Machine-learning estimates for possibly hypothetical materials (not calculations).

- Si2ZrO6 [Pca21, no. 29]: ML-r2SCAN magnetic moment 0.000 μB per atom
- Hf7SiO12 [Pa-3, no. 205]: ML-r²SCAN+U magnetic moment 0.000 μB per atom